Surrogate-model predictions

ML-estimated r2SCAN+rVV10 run on tetragonal YSi2 (103) with an orthorhombic Hf3AlN (001) overlayer finished: interface separation energy = 2.48 J m-2
ML-estimated r2SCAN+rVV10 run on cubic Li2Se (111) with a rhombohedral MgPSe3 (0001) overlayer finished: interface separation energy = 0.25 J m-2
ML-estimated r2SCAN+rVV10 run on tetragonal Zr5Te4 (110) with a cubic LaSe (100) overlayer finished: interface separation energy = 0.9 J m-2
ML-estimated r2SCAN+rVV10 run on Im-3m Na(100) on P4/nmm PbBrF(001) (remark: this method failed a lab check: work of separation) finished: interface separation energy = 0.33 J m-2
ML-estimated r2SCAN+rVV10 run on Fe(110) on C(110) (diamond structure) (remark: this method failed its lab check) finished: work of interfacial separation per unit area = 5.06 J m-2
ML-estimated r2SCAN+rVV10 run on tetragonal Si3Ge (110) [diamond structure (100)] with a tetragonal AlGaAs2 (112) [zincblende (110)] overlayer finished: interface separation energy = 1.57 J m-2
ML-estimated r2SCAN+rVV10 run on cubic CrN (100) with a cubic GeTe (100) overlayer finished: interface separation energy = 0.84 J m-2
ML-estimated r2SCAN+rVV10 run on wurtzite-stannite Cu2ZnSiS4 (010) with a hexagonal Co (10-11) overlayer (remark: this method failed a lab check: work of separation) finished: interface separation energy = 1.5 J m-2
ML-estimated r2SCAN+rVV10 run on tetragonal CoPt (101) with a rock-salt InTe (110) overlayer finished: interface separation energy = 1.81 J m-2
ML-estimated r2SCAN+rVV10 run on Mo (110) on a V2O5 (001) substrate (remark: this method failed a lab check: a work of adhesion's change between two substrates) finished: work of interfacial separation per unit area = 2.48 J m-2
ML-estimated r2SCAN+rVV10 run on cubic ZnS (110) with a tetragonal MgF2 (110) overlayer finished: interface separation energy = 0.34 J m-2
ML-estimated r2SCAN+rVV10 run on Pc Ag2ZnSiO4(010) on I4/mmm Bi2O2Te(112) finished: interface separation energy = 1.22 J m-2
ML-estimated r2SCAN+rVV10 run on I4/mmm Ba2ZrO4(001) on P4mm PbTiO3(210) finished: interface separation energy = 1.52 J m-2
ML-estimated r2SCAN+rVV10 run on β′-NbRu (110) with a tetragonal Hf5Te4 (110) overlayer finished: interface separation energy = 2.29 J m-2
ML-estimated r2SCAN+rVV10 run on palmierite-type Ba3P2O8 (0001) with a hexagonal Tc (10-11) overlayer (remark: this method failed a lab check: work of separation) finished: interface separation energy = 0.85 J m-2
ML-estimated r2SCAN+rVV10 run on Pb (111) on a Mo2C (110) substrate (remark: this method has passed no lab check, and failed one on pairs that react) finished: work of interfacial separation per unit area = 2.35 J m-2
ML-estimated r2SCAN+rVV10 run on tetragonal AgInS2 (110) with a cubic Ir (110) overlayer (remark: this method failed a lab check: work of separation) finished: interface separation energy = 2.44 J m-2
ML-estimated r2SCAN+rVV10 run on tetragonal SnO2 (101) with an orthorhombic CuTe (001) overlayer (remark: this method failed a lab check: work of separation) finished: interface separation energy = 0.38 J m-2
ML-estimated r2SCAN+rVV10 run on cubic RbI (100) with a hexagonal Tb (10-10) overlayer (remark: this method failed a lab check: work of separation) finished: interface separation energy = 0.25 J m-2
ML-estimated r2SCAN+rVV10 run on rhombohedral ZnPdF6 (0001) with an orthorhombic FeAl3Si2 (110) overlayer (remark: this method failed a lab check: work of separation) finished: interface separation energy = 4.97 J m-2
ML-estimated r2SCAN+rVV10 run on cubic SiC2N4 (110) with a rhombohedral As (0001) overlayer (remark: this method failed a lab check: work of separation) finished: interface separation energy = 0.21 J m-2
ML-estimated r2SCAN+rVV10 run on zircon-type GdVO4 (110) with an orthorhombic Mo2C (010) overlayer (remark: this method failed a lab check: work of separation) finished: interface separation energy = 1.93 J m-2
ML-estimated r2SCAN+rVV10 run on tetragonal Ta2Si (112) with a cubic HfB12 (111) overlayer finished: interface separation energy = 5.58 J m-2
ML-estimated r2SCAN+rVV10 run on rock-salt PaN (111) with a rhombohedral NiS (11-20) overlayer finished: interface separation energy = 4.21 J m-2